Crystal & Space group & Case & Method & Remark & Result \\
\hline
LiBiSe$_2$ & #156 & at T = 300 K & ML-r2SCAN+rVV10 & - & isotope-pure lattice thermal conductivity (LTC) 2.01 W m⁻¹ K⁻¹ \\
R-3 MgTiO3(10-14) on F-43m BP(110) & - & - & ML-r2SCAN+rVV10 with HSE06 band edges & - & ΔE$_v$ (film relative to the substrate) -3.66 eV \\
K$_3$CaHAs$_2$O$_8$ & #1 & - & ML-DFT-r2SCAN & - & hole effective mass m$_h$* 12.1 m_0 \\
Ca$_2$TiO$_4$ & #91 & H at an interstitial site, optimal growth conditions for forming the defect & ML-r2SCAN with HSE06 band edges & further charges may be stable & defect formation energy with E$_F$ halfway between the VBM and CBM 0.43 eV \\
β-Al0.75In0.25GaO3/β-Al1.25In0.5Ga0.25O3 on β-Ga2O3(010) & - & - & an ML model of a dielectric-dependent hybrid with spin–orbit coupling & this method failed a lab check & ΔE$_c$ (second layer relative to the first layer) -0.12 eV \\
interface between Rh$_3$Te$_2$ and Si (111), with W segregation & - & - & ML-r2SCAN with HSE06 band edges & this method failed a lab check & φ$_{Bn}$ 0.59 eV \\
C8H14ClN3O4 & P-1 & - & ML-r2SCAN+rVV10 & - & hole effective mass m$_h$* 10.5 m_0 \\
amorphous Mg$_{21}$Te$_{51}$Se$_{28}$ (at.%) & - & - & ML-r2SCAN with HSE06's shift & a learned potential made the glass; this method failed a lab check & estimated Tauc gap energy E$_T$ 0.99 eV \\
amorphous Si57Ga43 oxide & - & - & ML-DFT-r2SCAN & a learned potential made the glass & ε(0) 6.00 \\
amorphous Bi8P41Te51 & - & - & ML-r2SCAN with HSE06's shift & a learned potential made the glass; this method failed a lab check & estimated Tauc gap energy E$_T$ 0.62 eV \\
interface between YC$_2$ and InAs (110) & - & - & ML-DFT-r2SCAN & - & interfacial energy γ -0.26 J m-2 \\
YInN$_2$ & #18 & - & ML-DFT-r2SCAN & - & shear modulus μ 49 GPa \\
ThNI & #129 & Nb dopant on a Th site & ML-DFT-HSE06 & further charges may be stable & (+1/0) charge transition level above the VBM 1.71 eV \\
CsAg$_3$S$_2$ & #12 & - & ML-DFT-r2SCAN & - & r2SCAN high-frequency relative permittivity 6.42 \\
Bi & R-3m & dilute Pt solute & ML-r2SCAN+rVV10 & - & solution energy relative to the elemental solute 0.73 eV \\
Hg0.25Mg0.75Te/Zn0.375Mg0.625Te on CdTe(001) & - & - & ML-HSE06 with spin–orbit coupling & this method failed a lab check & ΔE$_v$ (first layer relative to the second layer) 0.00 eV \\